## (110) Hf₂W₃Re surface in I4̄2m, no. 121
ML-r2SCAN results
work function: 4.1 eV

## cubic HfB₁₂(111)/orthorhombic NdRhO₃(011) interface
ML-r2SCAN+rVV10 with HSE06 band edges results
remark: this method failed a lab check; 4f levels left out
electron barrier: 0.9 eV

## La2Cu3Ga4Al in P-4m2
ML-r2SCAN results
bulk modulus: 91 GPa

## NiSi₂(110) contact to antimonene monolayer
ML-r2SCAN+rVV10 with HSE06 band edges results
remark: this method failed a lab check
electron barrier: 0.8 eV

## Tl3Sc5O12 in Pm, (10-1) surface
ML-r2SCAN results
surface energy: 1.0 J/m²

## Hg2(SH)SI in P21/m
ML-HSE06+D3 results
formation energy: -0.2 eV per atom

## AuIn₅S₈ in F4̄3m, no. 216
ML-r2SCAN results
static dielectric constant: 15

## BaSrMoSnO6 in F-43m
ML-r2SCAN+U results
hole mass: 3.0 m_e

## La₄SbPTe₂ in P2/m, no. 10
ML-r2SCAN+rVV10 results
remark: without LO-TO splitting
highest zone-center phonon: 205 cm⁻¹

## NaSb3O4Cl2 in Amm2
ML-r2SCAN+U and HSE06 results
static dielectric constant: 34

## (121) MnGa₇Rh₈F₄₈ surface in P1̄, no. 2, from the bulk band edges
ML-HSE06 results
ionization energy: 9.0 eV

## ScGa/InGaAs₂(001) interface
ML-r2SCAN results
interface energy: -0.5 J/m²